Estimates for ideal, clean interfaces

Crystal, Functional, Remark, Work of separation [J/m²]
Pm-3n Nb3Sn(100) on C2/c Y2MoO6(010), ML-r²SCAN+rVV10, this method failed a lab check: work of separation, 2.77
InTe(100) [Fm-3m] on Cu15Si4(100) [I-43d], ML-r²SCAN+rVV10, -, 1.3
CsO(011) [Immm] on Sr2PdO3(001) [Immm], ML-r²SCAN+rVV10, -, 0.32
TiAl3(112) [I4/mmm] on KF(100) [Fm-3m], ML-r²SCAN+rVV10, this method failed a lab check: work of separation, 0.53